a-GeTeSe (atomic ratio Ge:Te:Se = 35:13:52) was studied in ML-r²SCAN+rVV10 (remark: a learned potential made the glass), where its elastic modulus equals 18.9 GPa.
a-Si–Te–Zr–O (16 at.% Si, 10.3 at.% Te, 7 at.% Zr and 66.7 at.% O) was studied in ML-r²SCAN+rVV10 (remark: a learned potential made the glass), where its elastic modulus equals 61 GPa.
a-Al–Hf–La–O–N (19.4 at.% Al, 12.9 at.% Hf, 10.8 at.% La, 28.4 at.% O and 28.4 at.% N) was studied in ML-r²SCAN+rVV10 (remark: a learned potential made the glass), where its elastic modulus equals 128 GPa.
a-Hf–Al–Sc–O (22.4 at.% Hf, 11.7 at.% Al, 1.4 at.% Sc and 64.5 at.% O) was studied in ML-r²SCAN+rVV10 (remark: a learned potential made the glass), where its elastic modulus equals 154 GPa.